Calculated results with some random noise added

- monoclinic ZrO2 in P21/c, fluorine atom at an interstitial site beside germanium at a zirconium site: approximate HSE06 (remark: Ge_Zr–F_i can rearrange into a lower defect) 0/-1 thermodynamic level (from VBM) 1.86 eV
- HfSiO4 in I41/amd, migration of interstitial Mn, zircon-type, charge 0, unpaired electrons: 3: approximate r2SCAN diffusion barrier (along [0 0 1]) 0.33 eV
- β-Si3N4, B on Si's site next to C on N's site: approximate HSE06 complex binding energy with E_F at mid-gap -0.48 eV
- α-quartz SiO2, interstitial Na next to substitutional C on the Si site: approximate HSE06 (remark: C_Si–Na_i can rearrange into a lower defect) fixed-charge binding energy for C_Si(0) + Na_i(+1) → C_Si–Na_i(+1) 0.04 eV
- 4H-SiC, C_Si-Cl_C pair: approximate HSE06 (remark: C_Si–Cl_C can rearrange into a lower defect) (+3/+2) level measured from the valence band maximum 0.86 eV
- monoclinic HfO2, Mg replacing a Hf atom paired with substitutional Ti on the Hf sublattice: approximate HSE06 0/-2 level, VBM-referenced 1.1 eV
- 2H-WSe2 in P63/mmc, Re at a site normally held by W as a nearest neighbour of the N-on-Se substitution: approximate HSE06 (remark: at or just beyond a band edge in HSE06) 0/-1 thermodynamic level (from VBM) 1.69 eV
- bixbyite In2O3, C_O-Hf_In complex: approximate HSE06 (remark: the host may rearrange around C_O–Hf_In(+5); C_O–Hf_In(+5) may not be converged; C_O(+6) may not be converged) binding energy (Fermi level at mid-gap) -2.1 eV
- wurtzite GaN, Cd_Ga substitution beside substitutional Be on the Ga sublattice: approximate HSE06 binding energy (positive if they attract) (between neutral defects) 0.42 eV
- rutile GeO2, C on O moving with a neighbouring V_O with charge 0, unpaired electrons: 2: approximate r2SCAN (remark: In HSE06 the form with 0 unpaired electrons is 0.08 eV lower, and its own barrier is 2.84 eV) migration enthalpy (in all three dimensions) 2.59 eV
- diamond, complex of a N atom occupying a C site and an extra, interstitial H atom: approximate HSE06 binding energy of the complex formed via N_C(+1) + H_i(0) → N_C–H_i(+1) 1.44 eV
- hexagonal La2O3 in P-3m1, complex of Hf replacing a La atom and a Si atom occupying a La site: approximate HSE06 (remark: the host may rearrange around Hf_La–Si_La(+4); the host may rearrange around Hf_La–Si_La(+5)) (+5/+4) level measured from the valence band maximum 0.4 eV
- beta-Ga2O3 in C2/m, nearest-neighbor pair of S substituting for O and Fe at a Ga site: approximate HSE06 (remark: Fe_Ga–S_O(+4) may not be converged) ε(+4/+2) referenced to the valence band edge 1.56 eV
- wurtzite ZnO, N occupying one O site with Li substituting for Zn as its nearest neighbour: approximate HSE06 (remark: the host may rearrange around Li_Zn–N_O(+2); Li_Zn probably holds its hole too weakly here; the host may rearrange around N_O(+3)) defect-pair binding energy for Li_Zn(-1) + N_O(+3) → Li_Zn–N_O(+2) 2.21 eV
- germanium, W in interstitial configuration in the 0 charge state: approximate r2SCAN (remark: At the highest saddle the closed shell isn't the lowest electronic state; If the spin changes on the way, to 2 unpaired electrons, the barrier in r2SCAN in the smaller cell could be as low as 0.76 eV; If the spin changes on the way, to 4 unpaired electrons, the barrier in r2SCAN in the smaller cell could be as low as 0.84 eV) kinetic barrier to long-range diffusion (in all three dimensions) 1.37 eV
- alpha-Al2O3 in R-3c, F on O's site next to Mg on Al's site: approximate HSE06 binding energy (positive if they attract) (Fermi level at the valence band's top) 0.19 eV
- zinc-blende InP in F-43m, 1NN complex of a vacancy left by a missing In atom with a single Se atom replacing P: approximate HSE06 (remark: Se_P–v_In can rearrange into a lower defect; v_In can rearrange into a lower defect) binding energy (positive if they attract) (Se_P(+1) + v_In(-2) → Se_P–v_In(-1)) 1.23 eV
- cubic BAs in F-43m, nearest-neighbor pair of an arsenic atom occupying a boron site and arsenic at a boron site: approximate HSE06 energy released by the reaction As_B(+1) + As_B(+1) → As_B–As_B(+2) -0.45 eV
- InGaZnO4 in P2/m, H_i interstitial beside a vacant gallium site, an ordered alloy: approximate HSE06 (remark: the host may rearrange around v_Ga–H_i(0); the host may rearrange around v_Ga(0); v_Ga can rearrange into a lower defect) binding energy for all-neutral constituents 3.26 eV
- Hf0.5Zr0.5O2 in hafnia's polar orthorhombic form, with Hf and Zr in alternate (001) planes, nearest-neighbour configuration of Mg at a site normally held by Hf and Ga occupying one Hf site: approximate HSE06 (remark: the host may rearrange around Ga_Hf–Mg_Hf(0); the host may rearrange around Mg_Hf(0)) complex binding energy, Ga_Hf(0) + Mg_Hf(0) → Ga_Hf–Mg_Hf(0) 0.79 eV
- cubic Y2O3 in Ia-3, oxygen interstitial beside an oxygen atom at an interstitial site: approximate HSE06 +2/+1 level, VBM-referenced 0.28 eV
- GaAs in F-43m, interstitial cobalt diffusion, zinc-blende, charge +1, unpaired electrons: 2: approximate r2SCAN (remark: The search reached its limit of time before it had tried every likely hop, so a lower path is likelier than usual) long-range migration barrier (in all three dimensions) 0.62 eV
- Si2N2O in Cmc21, Al on Si's site next to C on N's site: approximate HSE06 binding energy associated with Al_Si(-1) + C_N(-1) → Al_Si–C_N(-2) -1.63 eV
- 2H-AlN, Zr substituting for Al next to a missing Al atom: approximate HSE06 (remark: v_Al can rearrange into a lower defect) energy released by the reaction Zr_Al(+1) + v_Al(+1) → Zr_Al–v_Al(+2) -0.09 eV
- zircon, ZrSiO4, first-neighbour pair formed by La substituting for Zr and N substituting for O: approximate HSE06 (remark: La_Zr–N_O(+4) may not be converged; La_Zr–N_O(+3) may not be converged; the host may rearrange around La_Zr–N_O(+3); the host may rearrange around La_Zr–N_O(+4)) energy of the +4/+3 transition above the valence band top 0.52 eV
- cubic ZnTe, Cl on Te's site next to P on Te's site: approximate HSE06 energy lowering upon pairing, Cl_Te(+1) + P_Te(-1) → Cl_Te–P_Te(0) 0.67 eV
- SiGe, ordered as zinc blende (the real alloy is random), nearest-neighbor pair of an O atom at an interstitial site and interstitial F: approximate HSE06 (remark: F_i can rearrange into a lower defect) binding energy (positive if they attract) (between neutral defects) 0.88 eV
- rock-salt MgO, Ga_Mg-Sc_Mg complex: approximate HSE06 E_C − ε(0/-1) 0.16 eV
- diamond cubic Si in Fd-3m, nearest-neighbour pair of Sn at a site normally held by Si and the C_Si substitutional defect: approximate HSE06 charge-neutral pair binding energy 0.03 eV
- BN, Mo_i^+2, zinc-blende: approximate HSE06 migration barrier (in all three dimensions) 1.66 eV
- MoS2, Sn interstitial [+2], bulk 2H: approximate HSE06 (remark: r2SCAN's barrier changed by -0.30 eV from the smaller supercell to the larger, so it may not be converged in the cell's size) long-range migration barrier (within the (0 0 1) plane) 1.65 eV